Estimates, from a fitted model

For each compound: ML-estimated volume per atom V₀ [Å³/atom]; ML-estimated Debye temperature [K]; ML-estimated bulk modulus [GPa]; ML-estimated total thermal conductivity [W/(m K)]
Mg$_3$N$_2$O$_8$ (Pbca, No. 61): 11.44, 500, 56, 3.36
Cu$_2$Nb$_2$Eu$_2$Ba$_2$O$_{11}$: 13.46, 370, 121, 2.51
ZnSe$_{0.06}$S$_{0.94}$: 20.0, 340, 76, 10.0
H$_2$Cd$_2$Mo$_3$Se$_{12}$: 24.7, 160, 20.5, 1.16
NbNaRbOF$_5$: 16.49, 270, 28.3, 0.97
PdY$_2$: 25.4, 210, 67, 3.71
YbMg: 30.0, 190, 28.7, 32.1
Ag2Ga2SeS3: 22.0, 240, 61, 0.77
MoAgPrO$_5$: 14.37, 300, 84, 1.29
Al$_4$SmLiO$_{12}$ (C2/c, No. 15): 10.64, 620, 139, 4.12
GaNiAlSe$_4$: 22.3, 230, 40.0, 2.94
SnAgGaTe$_4$: 31.7, 170, 27.5, 1.02
GeBiBrO3: 17.61, 250, 51, 1.08
Rb4H30Se2O23: 10.96, 280, 18.6, 1.00
TiO(BrO3)2: 14.32, 300, 29.9, 1.77
SrFeAs2O7: 13.45, 370, 69, 2.18